{"formula": "CuAuGa2", "sg": "Imm2", "case": "(130) surface", "xc": "ML-r2SCAN meta-GGA", "surface energy [J/m2]": 0.8}
{"formula": "tetragonal LiHf3(001) slab", "sg": "I4/mmm, tetragonal", "xc": "ML-r2SCAN meta-GGA", "surface energy [J/m2]": 1.3}